Surrogate-model predictions

tetragonal Ti5Se4 (110) grown on TiSi2 (001) (Fddd) was studied in surrogate r2SCAN+rVV10, where its W_sep equals 1.65 J/m². Al3Sc(111) on NaF(001) (rock salt structure) was studied in surrogate r2SCAN+rVV10 (remark: this method failed a lab check: a work of adhesion's change between two substrates), where its W_sep equals 0.39 J/m².